ML-r2SCAN predicts that orthorhombic BaSrYCu4O8 [Amm2] has a shear modulus G of 60 GPa.
ML-r2SCAN predicts that a (1 0 2)-oriented tetragonal CsY2ThTe2 surface [P4/mmm] has a work function of 2.7 eV.
ML-r²SCAN+U and HSE06 gives monoclinic Lu3Mn3Cu3O2F20 [P21/c] a static dielectric constant ε0 of 8.
ML-HSE06 with spin–orbit coupling predicts that a CdxMg1−xSe (x = 0.5)/In0.375Al0.3125Ga0.3125As heterostructure on a (110) InP substrate (remark: this method failed a lab check) has a conduction band discontinuity ΔEc (positive if higher in In0.375Al0.3125Ga0.3125As) of -0.1 eV.
ML-r²SCAN+rVV10 with HSE06 band edges predicts that a tetragonal PrSF(001)/orthorhombic Ca2Sn(001) stack (remark: 4f levels left out) has a valence band discontinuity ΔEv (positive if higher in PrSF) of -2.7 eV.
ML-r2SCAN gives triclinic Cr2Rh9Pt [P-1] a plasma frequency of 4.5 eV.
ML-r²SCAN with HSE06's shift gives a-Hf0.8Zr0.13Ta0.07Ox (remark: a learned potential made the glass; this method failed a lab check) a predicted Tauc gap energy ET of 5.1 eV.
ML-r2SCAN predicts that ZrSnCd [Cmcm] has a bulk elastic modulus of 91 GPa.
ML-r²SCAN+rVV10 with HSE06 band edges predicts that the Pd(111)–1L PbI2 interface (remark: this method failed a lab check) has an electron injection barrier of 0.7 eV.
ML-r²SCAN with HSE06 band edges gives Zn_{i} in monoclinic CaAgScS3 [P21/m] (optimal growth conditions for forming the defect) (remark: further charges may be stable) a defect formation enthalpy with the Fermi energy at midgap of 2.5 eV.
ML-r²SCAN with HSE06's shift predicts that a-Ti0.53Bi0.47Ox (remark: a learned potential made the glass; this method failed a lab check) has a predicted Tauc gap energy ET of 3.6 eV.
ML-HSE06 predicts that H30C31S3N4O5 [P21/m] has a high-frequency dielectric constant ε∞ of 3.0.
ML-r²SCAN+rVV10 gives amorphous Hf24In15Te61 (remark: a learned potential made the glass) a density of 7.2 g/cm3.
ML-r²SCAN with hybrid band edges predicts that an a-Si0.8Sr0.2O1.8/GaN stack (remark: a learned potential made the glass; this method failed a lab check) has a conduction-band offset ΔEc (Si0.8Sr0.2O1.8 minus GaN) of 3.4 eV.
ML-r2SCAN gives a neutral H vacancy in N2H9GaP2O8 [Fdd2] (H-rich) a formation enthalpy of 2.5 eV.
ML-r2SCAN gives triclinic Ce3NdMn6Sb8Se18S6 [P-1] an electron effective mass of 0.9 m₀.